Approximate values from a learned model.

rhombohedral MgCo2SnO6 in R3, No. 146 | ML-r²SCAN | electron effective mass along [001]: 2.0 m_0
hexagonal Pu2SeCl7 in P63/mcm, No. 193 | ML-r²SCAN+rVV10 | electron effective mass along [001]: 10 m_0